Neural-network predictions for materials that may not exist:

ML-r2SCAN+rVV10 run on bilayer Ra(OH)₂(H₂O) (remark: this method failed a lab check) finished: work of separation = 0.575 J/m^2
ML-r2SCAN+rVV10 run on Bi₃GaS₆ in R-3, no. 148, bismuth–gallium anti-site defect pair, charge: 0 finished: energy cost of swapping two nearby atoms = 0.55 eV
ML-DFT (r2SCAN) run on Ti₂GeO₆ in Pnnm, no. 58 (remark: without LO-TO splitting) finished: ω_max(Γ) = 817 cm^-1
ML-DFT (r2SCAN) run on Hf₆Sn₂Ge in P-62m, no. 189 finished: plasma energy ħω_p = 2.79 eV